Machine-learning estimates, not calculations

fcc rhodium (Fm-3m), diffusion of Rh-site Ga via Rh vacancies by ML-estimated DFT-r2SCAN => migration barrier 1.73 eV
rutile titanium dioxide (P4₂/mnm), Cr-As pair (Crᵢ–As_{O}) by ML-DFT-HSE06 (remark: shallow levels aren't counted) => transition level below conduction band (0/-1) 0.3 eV
rutile tin dioxide (P4₂/mnm), Mn-Cu pair (Mnᵢ–Cuᵢ) by ML-estimated DFT-HSE06 => binding energy (positive if they attract) (Fermi level at the conduction band's bottom) 0.73 eV
CuAu-I ordered InGaAs2 (P-4m2), Ti on Ga's site next to interstitial Li, an ordered alloy by estimated DFT-HSE06 => binding energy (positive if they attract) (Ti_Ga(+1) + Li_i(+1) → Ti_Ga–Li_i(+2)) -0.3 eV
wurtzite gallium nitride (P6₃mc), H-Fe pair (Hᵢ–Feᵢ) by ML-DFT-HSE06 => binding energy (positive if they attract) (Fe_i(+1) + H_i(+1) → Fe_i–H_i(+2)) -0.12 eV
HfO2 (Pca21), In on Hf's site next to Ti on Hf's site by ML-DFT-HSE06 (remark: shallow levels aren't counted) => transition level above valence band (-1/-2) 3.95 eV
4H-silicon carbide (P6₃mc), diffusion of C-site I via C vacancies, q=-1 by ML-DFT-r2SCAN => migration barrier 4.35 eV
w-aluminum nitride, Mn-Y pair (Mnᵢ–Y_{Al}) by estimated DFT-HSE06 => binding energy (positive if they attract) (Y_Al(0) + Mn_i(+4) → Y_Al–Mn_i(+4)) 0.2 eV
MgO (magnesium oxide) (Fm-3m), Be-Al pair (Beᵢ–Al_{Mg}) by ML-predicted DFT-HSE06 => binding energy (positive if they attract) (Fermi level at the valence band's top) -0.71 eV
silicon-I, complex of interstitial vanadium and Re on a lattice site by surrogate DFT-HSE06 => binding energy (positive if they attract) (between neutral defects) 1.29 eV
cubic boron arsenide (F-43m), P-F pair (P_{B}–F_{As}) by ML-estimated DFT-HSE06 (remark: shallow levels aren't counted) => transition level above valence band (+2/+1) 0.23 eV
beta-gallium oxide (C2/m), vacancy-Nb pair (Vac_{Ga}–Nb_{Ga}) by ML-DFT-HSE06 (remark: shallow levels aren't counted) => transition level above valence band (+2/+1) 0.69 eV